Surrogate-model predictions

Within ML-predicted HSE06, La on Ga's site next to Li on Ga's site in β-Ga2O3 (remark: shallow levels aren't counted) is found to have a ε(-1/-2) referenced to the valence band edge of 1.92 eV.
Within surrogate HSE06, a Lu atom occupying a Hf site paired with Mn at a Hf site in monoclinic HfO2 (remark: shallow levels aren't counted) is found to have a E(+2/+1) − E_VBM of 0.2 eV.
Within ML-estimated HSE06, a complex of a single Mn interstitial and substitutional C on the Si site at nearest-neighbour separation in 4H-SiC (remark: shallow levels aren't counted) is found to have a E(+1/0) − E_VBM of 2.37 eV.